Approximate values: calculated results with some random noise added.

The short answer is that the approximate PBE0 binding energy of the complex for Na_Ca⁰ + Y_Ca⁺ ⇌ (Na_Ca–Y_Ca)⁺ (energy cost of separating the pair) for Na on Ca's site next to Y on Ca's site in CaF2 (Fm-3m) is 0.09 eV.
The approximate r2SCAN binding energy of the complex for Ti_Hf⁻ + Y_Hf⁻ ⇌ (Ti_Hf–Y_Hf)²⁻ (energy cost of separating the pair) for the yttrium–titanium complex (Y_Hf–Ti_Hf) in ferroelectric orthorhombic HfO2 is about -0.23 eV.
Note that the approximate HSE06 binding energy of the complex for Ge_Y⁺ + Ge_Y⁺ ⇌ (Ge_Y–Ge_Y)²⁺ (energy cost of separating the pair) for the germanium–germanium complex (Ge_Y–Ge_Y) in cubic Y2O3 (Ia-3) is 0.36 eV.
The approximate HSE06 data give the binding energy of the complex for Fermi energy at the conduction band edge (energy cost of separating the pair) for the titanium–calcium complex (Ti_Hf–Ca_Hf) in m-HfO2 as about -0.6 eV.
Note on Ti on Si's site next to a vacancy of Si in β-Si3N4 (P63/m) (remark: Ti_Si–v_Si(0) can rearrange into a lower defect; the host may rearrange around Ti_Si–v_Si(0); Ti_Si–v_Si can rearrange into a lower defect; v_Si can rearrange into a lower defect): binding energy of the complex for Ti_Si⁰ + v_Si⁰ ⇌ (Ti_Si–v_Si)⁰ (energy cost of separating the pair) with approximate r2SCAN is about 0.62 eV.
Property: binding energy of the complex for Si_Hf⁰ + Sr_Hf⁰ ⇌ (Si_Hf–Sr_Hf)⁰ (energy cost of separating the pair); system: Si on Hf's site next to Sr on Hf's site in HfO2 (Pca21) (remark: the host may rearrange around Si_Hf–Sr_Hf(0)); approximate r2SCAN value: 1.8 eV.
Question: For the silicon–gallium complex (Si_Al–Ga_Al) in alpha-Al2O3 (R-3c), what is the binding energy of the complex for Fermi energy at the valence band edge (energy cost of separating the pair) in approximate HSE06? Answer: -0.22 eV.
Within approximate HSE06, the binding energy of the complex for Mg_Si²⁻ + Cu_i⁺ ⇌ (Mg_Si–Cu_i)⁻ (energy cost of separating the pair) for the copper–magnesium complex (Cu_i–Mg_Si) in alpha-quartz SiO2 (remark: Mg_Si–Cu_i can rearrange into a lower defect) comes to about 2.95 eV.
For Au on Si's site next to Ge on Si's site in diamond cubic Si (Fd-3m), we find the approximate HSE06 binding energy of the complex for Au_Si⁰ + Ge_Si⁰ ⇌ (Au_Si–Ge_Si)⁰ (energy cost of separating the pair) to be about -0.10 eV.
Approximate HSE06 puts the binding energy of the complex for C_O³⁺ + Hf_Zr⁰ ⇌ (C_O–Hf_Zr)³⁺ (energy cost of separating the pair) for the hafnium–carbon complex (Hf_Zr–C_O) in baddeleyite (ZrO2) at -0.09 eV.
Note that the approximate HSE06 binding energy of the complex for Fermi energy at mid-gap (energy cost of separating the pair) for the sulfur–phosphorus complex (S_C–P_Si) in 4H-SiC is -1.1 eV.
For reference, the approximate PBE0 binding energy of the complex for S_O²⁺ + O_i⁰ ⇌ (S_O–O_i)²⁺ (energy cost of separating the pair) for the oxygen–sulfur complex (O_i–S_O) in m-HfO2 (remark: S_O–O_i(+2) has rearranged away from the named sites) is 4.0 eV.
With exchange and correlation described by approximate PBE0, the binding energy of the complex for Ge_Ga⁺ + Si_Ga⁺ ⇌ (Ge_Ga–Si_Ga)²⁺ (energy cost of separating the pair) for the silicon–germanium complex (Si_Ga–Ge_Ga) in monoclinic Ga2O3 is -0.1 eV.
